Surrogate-model predictions for real and hypothetical materials (not first-principles results)

ML-DFT (r2SCAN) run on Ir4Zn (space group I4/m) finished: ρ_0λ along the best axis = 14 ×10⁻¹⁶ Ω m²
ML-DFT (r2SCAN) run on Co6NiPt5 (space group Immm) finished: ρ_0λ along the best axis = 9 ×10⁻¹⁶ Ω m²
ML-DFT (r2SCAN) run on LaNi2SnAs (space group P4/nmm) finished: ρ_0λ along the best axis = 13 ×10⁻¹⁶ Ω m²
ML-DFT (r2SCAN) run on Au3Ga8VZn32 (space group C2/m) finished: ρ_0λ along the best axis = 15 ×10⁻¹⁶ Ω m²
ML-r²SCAN+rVV10 run on Au3Ba6Pd6Sc2 (space group P3m1) finished: ρ_0λ along the best axis = 30 ×10⁻¹⁶ Ω m²
ML-DFT (r2SCAN) run on Ca4Ni5Y5 (space group C2/m) finished: ρ_0λ along the best axis = 22 ×10⁻¹⁶ Ω m²
ML-r²SCAN+rVV10 run on GeLa6P2Se5 (space group C2/m) finished: ρ_0λ along the best axis = 31 ×10⁻¹⁶ Ω m²
ML-DFT (r2SCAN) run on LaAu2Ga2 (space group P4/nmm) finished: ρ_0λ along the best axis = 11 ×10⁻¹⁶ Ω m²
ML-DFT (r2SCAN) run on Ba2Ag3PdGe4 (space group P-4m2) finished: ρ_0λ along the best axis = 12 ×10⁻¹⁶ Ω m²
ML-r²SCAN+rVV10 run on Sr6Ti8Mn3Zn3C3N7 (space group Pm) finished: ρ_0λ along the best axis = 26 ×10⁻¹⁶ Ω m²
ML-DFT (r2SCAN) run on Mg4Y3Zn4 (space group Immm) finished: ρ_0λ along the best axis = 11 ×10⁻¹⁶ Ω m²
ML-DFT (r2SCAN) run on Ca5Sn3Sr8Zn6 (space group P21/c) finished: ρ_0λ along the best axis = 47 ×10⁻¹⁶ Ω m²
ML-DFT (r2SCAN) run on GeNbTa (space group Fmmm) finished: ρ_0λ along the best axis = 14 ×10⁻¹⁶ Ω m²
ML-DFT (r2SCAN) run on FeGdSi (space group P4/nmm) finished: ρ_0λ along the best axis = 19 ×10⁻¹⁶ Ω m²
ML-DFT (r2SCAN) run on Mg7Sn2 (space group P-3m1) finished: ρ_0λ along the best axis = 13 ×10⁻¹⁶ Ω m²
ML-DFT (r2SCAN) run on La2Mg16Pd (space group R3m) finished: ρ_0λ along the best axis = 23 ×10⁻¹⁶ Ω m²